{"formula": "Ba2PbGe2", "sg": "Cmmm", "xc": "ML-r2SCAN", "universal anisotropy factor A_U": 0.62}
{"formula": "trigonal Zr-Ba-Ga-Al compound Zr2Ba4GaAl", "sg": "No. 164", "xc": "ML-r2SCAN", "universal anisotropy factor A_U": 2.58}
{"formula": "Cr3Fe2Ni3MoRh3", "sg": "Pca21", "xc": "ML-r2SCAN", "universal anisotropy factor A_U": 0.222}
{"formula": "tetragonal Zr6Sn7Pd7PtAu", "sg": "No. 121", "xc": "ML-r2SCAN", "universal anisotropy factor A_U": 0.217}
{"formula": "rhombohedral sodium praseodymium silver selenide Na3Pr5Ag2Se10", "sg": "No. 148", "xc": "ML-r2SCAN+rVV10", "universal anisotropy factor A_U": 0.37}
{"formula": "hexagonal Sr-Mg-Ga-Pd compound Sr2Mg7Ga3Pd2", "sg": "No. 174", "xc": "ML-r2SCAN", "universal anisotropy factor A_U": 0.36}
{"formula": "tetragonal YRu2SiP", "sg": "No. 107", "xc": "ML-r2SCAN", "universal anisotropy factor A_U": 0.228}
{"formula": "Zr3Zn7CoAg2Pd2", "sg": "C2/m", "xc": "ML-r2SCAN", "universal anisotropy factor A_U": 0.95}
{"formula": "trigonal Zr-Cu-Ga-Sc compound Zr2Cu4GaSc", "sg": "No. 164", "xc": "ML-r2SCAN", "universal anisotropy factor A_U": 0.118}
{"formula": "Ta3NbNi8B8", "sg": "R3", "xc": "ML-r2SCAN", "universal anisotropy factor A_U": 0.062}
{"formula": "rhombohedral zirconium molybdenum carbide Zr4MoC5", "sg": "No. 166", "xc": "ML-r2SCAN", "universal anisotropy factor A_U": 0.036}
{"formula": "rhombohedral Ti(SeO4)2", "sg": "No. 146", "xc": "ML-r2SCAN", "universal anisotropy factor A_U": 1.36}